Rough figures, taken from calculations and perturbed at random.

Next is Si on Sb's site next to interstitial H in zinc-blende GaSb (F-43m), where approximate HSE06 puts the pairing energy (neutral pair from neutral constituents, positive means attraction) at 1.74 eV.
When the complex formed by a single vacancy and a substitutional Bi impurity in Ge is treated with approximate HSE06, the pairing energy (neutral pair from neutral constituents, positive means attraction) is 2.24 eV.
Modelling the complex formed by Ca replacing Ga and As replacing N in GaN (remark: As_N–Ca_Ga can rearrange into a lower defect) with approximate HSE06, one finds that the pairing energy (neutral pair from neutral constituents, positive means attraction) is about 0.69 eV.
Modelling the complex formed by Y replacing Hf and Sr replacing Hf in monoclinic HfO₂ (P2₁/c) (remark: the host may rearrange around Sr_Hf–Y_Hf(0); the host may rearrange around Sr_Hf(0)) with approximate HSE06, one finds that the pairing energy (neutral pair from neutral constituents, positive means attraction) is about 0.88 eV.
Approximate HSE06 predicts the pairing energy (neutral pair from neutral constituents, positive means attraction) for the complex formed by Ta replacing Zr and La replacing Zr in monoclinic ZrO₂ (P2₁/c) to be 4.62 eV.
We report the approximate HSE06 pairing energy (neutral pair from neutral constituents, positive means attraction) for the complex formed by N replacing O and Li replacing Zn in ZnO (remark: a level of Li_Zn(0) may be missing; Li_Zn probably holds its hole too weakly here) as 1.3 eV.
The predicted pairing energy (neutral pair from neutral constituents, positive means attraction) for the complex formed by interstitial N and B replacing Al in AlN, using approximate HSE06, is about 1.73 eV.
At the approximate HSE06 level, the pairing energy (neutral pair from neutral constituents, positive means attraction) for the complex formed by F in an interstitial position and C replacing O in alpha-quartz SiO₂ (remark: C_O–F_i can rearrange into a lower defect; F_i can rearrange into a lower defect) is about 4.7 eV.
Based on approximate HSE06, the pairing energy (neutral pair from neutral constituents, positive means attraction) for the complex formed by Sr replacing Hf and Ga replacing Hf in HfZrO₄ (Pc, alloy with ordered site occupancy) (remark: the host may rearrange around Ga_Hf–Sr_Hf(0)) is estimated at about 1.27 eV.
The entry for the complex formed by H in an interstitial position and Ga replacing Ge in tetragonal GeO₂ records the approximate HSE06 pairing energy (neutral pair from neutral constituents, positive means attraction) as about 4.63 eV.
Entry for the complex formed by H in an interstitial position and N replacing O in monoclinic HfO₂: approximate HSE06 pairing energy (neutral pair from neutral constituents, positive means attraction) = about 4.53 eV.
